About these data: all values are estimated by a machine-learned model of the named method and are neither calculated nor measured. Some random noise has been added.

Q: What is the surrogate HSE06 binding energy (drop in energy from two distant neutral defects to one neutral pair) for the nearest-neighbour configuration of the H_Si substitutional defect and the Au interstitial in SiGe (F-43m)? A: about 3.31 eV.
As for the Ru_i defect as a nearest neighbour of Cl at an interstitial site in silicon, the complex binding energy (sum of the two neutral formation energies minus that of the neutral pair) with surrogate HSE06 comes out at 0.7 eV.
If surrogate r2SCAN is used for the interface between Nb(110) and LaOCl(001) (matlockite structure) containing 5.9 atoms/nm² of O (remark: not checked against measurements), the resulting relaxed work of separation (impurity left on the energetically preferred surface) is 0.5 J/m2.
The value we adopt for the surrogate r2SCAN interface segregation energy of an interface between La5Si3 and Ge(111) containing the Na_i defect (remark: an idealized interface) is -0.6 eV.
Property: interstitial binding energy (relative to the existing neutral cluster and a distant neutral interstitial, positive if bound); system: the Ga2V complex in Si (Fd-3m) after capturing the Fe interstitial; surrogate HSE06 value: 2.5 eV.
Modelling the interface between Sn(100) and rock salt-type TaN(001) containing 7.3 atoms/nm² of F (remark: not checked against measurements) with surrogate r2SCAN, one finds that the relaxed work of separation is 0.3 J/m2.
Based on surrogate r2SCAN, the segregation energy (best interface site versus semiconductor bulk, negative values favour pile-up) for Sc at an interstitial site at the junction of ScB2 and SiGe(001) (remark: an idealized interface) is estimated at about -1.9 eV.
Evaluating the pairwise binding energy for the nearest-neighbour pair of a single Mn interstitial and Re substituting for Zn in wurtzite ZnO (remark: all defects neutral) with surrogate HSE06 gives 2.7 eV.
Based on surrogate r2SCAN, the segregation energy (best interface site versus semiconductor bulk, negative values favour pile-up) for Te substituting for Si where TiPt3 meets Si(110) (remark: an idealized interface) is estimated at -2.58 eV.
As for the defect in silicon made by adding the Co_i defect to the dopant-decorated vacancy Sb4V, the incremental binding energy (separate cluster and interstitial minus the combined complex, all neutral) with surrogate HSE06 comes out at about 1.5 eV.
Here the interfacial work of separation for Ir(111) bonded to ReB2(10-10) (rhenium diboride structure) with S at a dose of 1.0e15 cm^-2 in between (remark: not checked against measurements) is given by surrogate r2SCAN as 1.3 J/m².
This section concerns interstitial Ru where Ti meets Ge(110) (remark: an idealized interface), whose segregation energy (final minus initial energy as the dopant leaves the semiconductor interior for the best interface site) in surrogate r2SCAN is -2.6 eV.
